Learned estimates of DFT results for real and hypothetical materials (not calculations).

When Y8NSe3Cd4 (R-3m, no. 166) is calculated with ML-r²SCAN, the ratio of absorption cross-section to particle volume for a small sphere suspended in water at wavelengths of 700 to 1350 nm is 8.7 μm²/μm³.

We ran ML-r²SCAN on CuIrZrSc (F-43m, no. 216) and found that its ratio of absorption cross-section to particle volume for a small sphere suspended in water at wavelengths of 700 to 1350 nm is 7.12 μm²/μm³.

We ran ML-r²SCAN on LaGa2AsP (P4/nmm) and found that its ratio of absorption cross-section to particle volume for a small sphere suspended in water at wavelengths of 700 to 1350 nm is 5.82 μm²/μm³.

When WSnNiY2 (C2/m, no. 12) is calculated with ML-r²SCAN, the ratio of absorption cross-section to particle volume for a small sphere suspended in water at wavelengths of 700 to 1350 nm is 5.29 μm²/μm³.

We ran ML-r²SCAN on Ca2Pd4SnGe3 (P-4m2) and found that its ratio of absorption cross-section to particle volume for a small sphere suspended in water at wavelengths of 700 to 1350 nm is 4.10 μm²/μm³.

When CoNi7Ir4Pd20 (Pbam) is calculated with ML-r²SCAN, the ratio of absorption cross-section to particle volume for a small sphere suspended in water at wavelengths of 700 to 1350 nm is 2.58 μm²/μm³.

We ran ML-r²SCAN on Nb3Ru2Zn2 (C2/m) and found that its ratio of absorption cross-section to particle volume for a small sphere suspended in water at wavelengths of 700 to 1350 nm is 3.29 μm²/μm³.

We ran ML-r²SCAN on ordered Cr3In0.25Al0.75 (P4/mmm, no. 123) and found that its ratio of absorption cross-section to particle volume for a small sphere suspended in water at wavelengths of 700 to 1350 nm is 4.15 μm²/μm³.

We ran ML-r²SCAN on Mo2GaCrAl4 (C2/c, no. 15) and found that its ratio of absorption cross-section to particle volume for a small sphere suspended in water at wavelengths of 700 to 1350 nm is 3.90 μm²/μm³.

When ZnMg23Y6 (Fm-3m, no. 225) is calculated with ML-r²SCAN, the ratio of absorption cross-section to particle volume for a small sphere suspended in water at wavelengths of 700 to 1350 nm is 3.96 μm²/μm³.

When Zr7Ga4Si3Ni19 (Cmcm, no. 63) is calculated with ML-r²SCAN, the ratio of absorption cross-section to particle volume for a small sphere suspended in water at wavelengths of 700 to 1350 nm is 4.04 μm²/μm³.

We ran ML-r²SCAN on LaS5Ir6 (Cmmm, no. 65) and found that its ratio of absorption cross-section to particle volume for a small sphere suspended in water at wavelengths of 700 to 1350 nm is 3.57 μm²/μm³.

When Ba3Ge2Sn4 (C2/m, no. 12) is calculated with ML-r²SCAN, the ratio of absorption cross-section to particle volume for a small sphere suspended in water at wavelengths of 700 to 1350 nm is 3.77 μm²/μm³.

We ran ML-r²SCAN on MgAuHf (P-6m2, no. 187) and found that its ratio of absorption cross-section to particle volume for a small sphere suspended in water at wavelengths of 700 to 1350 nm is 5.62 μm²/μm³.

When CoNb2Se4S2 (C2/m, no. 12) is calculated with ML-r2SCAN+rVV10, the ratio of absorption cross-section to particle volume for a small sphere suspended in water at wavelengths of 700 to 1350 nm is 4.60 μm²/μm³.

We ran ML-r²SCAN on Au7Ca (Fm-3m, no. 225) and found that its ratio of absorption cross-section to particle volume for a small sphere suspended in water at wavelengths of 700 to 1350 nm is 2.43 μm²/μm³.

We ran ML-r²SCAN on Sn2In3PdCa3 (P-62m, no. 189) and found that its ratio of absorption cross-section to particle volume for a small sphere suspended in water at wavelengths of 700 to 1350 nm is 3.99 μm²/μm³.

When Mg8Pd3Zr (P3m1, no. 156) is calculated with ML-r²SCAN, the ratio of absorption cross-section to particle volume for a small sphere suspended in water at wavelengths of 700 to 1350 nm is 4.64 μm²/μm³.

We ran ML-r²SCAN on zinc monoarsenide (Cm, no. 8) and found that its ratio of absorption cross-section to particle volume for a small sphere suspended in water at wavelengths of 700 to 1350 nm is 2.30 μm²/μm³.

We ran ML-r2SCAN+rVV10 on In2SbS (P4/mmm, no. 123) and found that its ratio of absorption cross-section to particle volume for a small sphere suspended in water at wavelengths of 700 to 1350 nm is 7.86 μm²/μm³.

We ran ML-r²SCAN on Ga3CuY3Ge2 (P-62m, no. 189) and found that its ratio of absorption cross-section to particle volume for a small sphere suspended in water at wavelengths of 700 to 1350 nm is 4.09 μm²/μm³.

When Ce3Na5Te8 (R-3m, no. 166) is calculated with ML-r2SCAN+rVV10, the ratio of absorption cross-section to particle volume for a small sphere suspended in water at wavelengths of 700 to 1350 nm is 1.47 μm²/μm³.

When Mo5W4Zr (P4/mmm, no. 123) is calculated with ML-r²SCAN, the ratio of absorption cross-section to particle volume for a small sphere suspended in water at wavelengths of 700 to 1350 nm is 3.63 μm²/μm³.

When CuSrBaTe3 (Cmcm, no. 63) is calculated with ML-r2SCAN+rVV10, the ratio of absorption cross-section to particle volume for a small sphere suspended in water at wavelengths of 700 to 1350 nm is 14.4 μm²/μm³.